Surrogate-model predictions for possibly hypothetical materials.

[an ML model of a dielectric-dependent hybrid with spin–orbit coupling] junction between Ag0.5Na0.5SbO3 and lanthanum scandate, strained to SrTiO3 (001) (remark: this method failed a lab check): conduction band step from Na0.5Ag0.5SbO3 to LaScO3 = 3.95 eV
[an ML model of a dielectric-dependent hybrid with spin–orbit coupling] junction between β-Al0.5In0.25Ga1.25O3 and β-Al1.25In0.25Ga0.5O3, strained to β-Al0.75In0.5Ga0.75O3 (−201) (remark: this method failed a lab check): conduction band step from β-Al0.5In0.25Ga1.25O3 to β-Al1.25In0.25Ga0.5O3 = 0.45 eV
[an ML model of a dielectric-dependent hybrid with spin–orbit coupling] junction between BaTi0.5Sn0.5O3 and KNb0.75Ta0.25O3, strained to K0.5Na0.5NbO3 (001) (remark: this method failed a lab check): conduction band step from BaSn0.5Ti0.5O3 to KTa0.25Nb0.75O3 = -1.88 eV
[an ML model of a dielectric-dependent hybrid with spin–orbit coupling] junction between KSb0.75Ta0.25O3 and lead metastannate, strained to SrTiO3 (001) (remark: this method failed a lab check): conduction band step from KTa0.25Sb0.75O3 to PbSnO3 = 0.89 eV
[an ML model of a dielectric-dependent hybrid with spin–orbit coupling] β-Al0.5In0.25Ga1.25O3/β-Al1.25In0.25Ga0.5O3 on β-AlIn0.25Ga0.75O3(−201) (remark: this method failed a lab check): conduction band step from β-Al0.5In0.25Ga1.25O3 to β-Al1.25In0.25Ga0.5O3 = 0.50 eV
[an ML model of a dielectric-dependent hybrid with spin–orbit coupling] junction between β-In0.25Al0.75GaO3 and β-Ga0.75Al1.25O3, strained to β-In0.25Ga1.75O3 (010) (remark: this method failed a lab check): conduction band step from β-Al0.75In0.25GaO3 to β-Al1.25Ga0.75O3 = 0.70 eV
[an ML model of a dielectric-dependent hybrid with spin–orbit coupling] PbHf0.25Ge0.75O3/KTaO3 on YScO3(001) (remark: this method failed a lab check): conduction band step from PbHf0.25Ge0.75O3 to KTaO3 = -0.06 eV
[an ML model of a dielectric-dependent hybrid with spin–orbit coupling] junction between PbTi0.5Zr0.5O3 and KNb0.25Ta0.75O3, strained to Ba0.5Pb0.5HfO3 (001) (remark: this method failed a lab check): conduction band step from PbZr0.5Ti0.5O3 to KTa0.75Nb0.25O3 = -0.63 eV
[an ML model of a dielectric-dependent hybrid with spin–orbit coupling] junction between Bi0.5La0.5ScO3 and calcium hafnate, strained to GdScO3 (001) (remark: this method failed a lab check): conduction band step from La0.5Bi0.5ScO3 to CaHfO3 = 1.68 eV
[an ML model of a dielectric-dependent hybrid with spin–orbit coupling] junction between β-Al0.5In0.25Ga1.25O3 and β-AlGaO3, strained to β-Al0.25In0.25Ga1.5O3 (−201) (remark: this method failed a lab check): conduction band step from β-Al0.5In0.25Ga1.25O3 to β-AlGaO3 = 0.49 eV
[an ML model of a dielectric-dependent hybrid with spin–orbit coupling] AcYO3/LaAl0.25Sc0.75O3 on BaTiO3(001) (remark: this method failed a lab check): conduction band step from AcYO3 to LaAl0.25Sc0.75O3 = -0.37 eV
[an ML model of a dielectric-dependent hybrid with spin–orbit coupling] CaTiO3/BaTiO3 on LaGaO3(001) (remark: this method failed a lab check): conduction band step from CaTiO3 to BaTiO3 = -0.37 eV
[an ML model of a dielectric-dependent hybrid with spin–orbit coupling] junction between Ca0.5Ba0.5TiO3 and Ca0.5Pb0.5Sn0.75Ge0.25O3, strained to Ba0.5Sr0.5Zr0.75Hf0.25O3 (001) (remark: this method failed a lab check): conduction band step from Ba0.5Ca0.5TiO3 to Ca0.5Pb0.5Sn0.75Ge0.25O3 = -0.08 eV
[an ML model of a dielectric-dependent hybrid with spin–orbit coupling] Ba0.5Sr0.5HfO3/SrSn0.25Ti0.75O3 on PbHf0.75Ti0.25O3(001) (remark: this method failed a lab check): conduction band step from Ba0.5Sr0.5HfO3 to SrSn0.25Ti0.75O3 = -1.89 eV
[an ML model of a dielectric-dependent hybrid with spin–orbit coupling] junction between calcium stannate and lanthanum indate, strained to LaInO3 (001) (remark: this method failed a lab check): conduction band step from CaSnO3 to LaInO3 = 1.31 eV
[an ML model of a dielectric-dependent hybrid with spin–orbit coupling] junction between β-Ga1.75In0.25O3 and β-In0.5Al1.5O3, strained to β-AlGaO3 (010) (remark: this method failed a lab check): conduction band step from β-In0.25Ga1.75O3 to β-Al1.5In0.5O3 = 1.07 eV